Surrogate-model predictions

α-Al2O3, 1NN complex of Ga substituting for Al with Mn occupying one Al site
functional: ML-estimated HSE06
remark: shallow levels aren't counted
position of the -1/-2 level above the VBM: 7.57 eV

germanium, interstitial Co next to interstitial Mn
functional: surrogate HSE06
complex binding energy, Co_i(+1) + Mn_i(+1) → Co_i–Mn_i(+2): 0.13 eV